Q: What does ML-r2SCAN meta-GGA give for the (130) facet of Mg$_{6}$Pd (Cmcm, #63)?
A: The work function is 3.68 eV.

Task: estimate the ML-r2SCAN meta-GGA result for amorphous SiO2/HfO2 with an oxide layer of 75% Nb and 25% Tc (remark: a learned potential made the glass; this method failed a lab check; the HfO2 is largely crystalline).
Answer: Vth change -0.294 V

Q: What does ML-HSE06 hybrid DFT give for Ca2AlN2H (Pnma)?
A: The estimated bandgap energy is 3.65 eV.

Task: estimate the ML-r2SCAN+rVV10 result for a neutral S vacancy defect ($\mathrm{Vac_{S}}$) in Ti$_{4}$Te$_{2}$S (R$\bar{3}$m, #166) (S-rich).
Answer: E$_{f}$ 4.51 eV

Task: estimate the ML-r2SCAN+rVV10 result for ML MoTe$_{2}$ on a TaSe$_{2}$ electrode.
Answer: unrelaxed interfacial cleavage energy 0.34 J m-2

Q: What does ML-r2SCAN+rVV10 give for RbScTeS (R-3m)?
A: The effective hole mass is 0.56 m0.

Task: estimate the ML-HSE06 with spin–orbit coupling result for the Al$_{0.4375}$Ga$_{0.5625}$As$_{0.3125}$P$_{0.6875}$/Ga$_{0.625}$In$_{0.375}$As interface on a (001) GaAs substrate (remark: this method failed a lab check).
Answer: conduction band step from Al$_{0.4375}$Ga$_{0.5625}$As$_{0.3125}$P$_{0.6875}$ to In$_{0.375}$Ga$_{0.625}$As -0.40 eV

Task: estimate the ML-r2SCAN meta-GGA result for CaBe$_{4}$Zn$_{2}$Si$_{2}$O$_{11}$ (P$\bar{1}$, #2).
Answer: formation enthalpy -2.78 eV per atom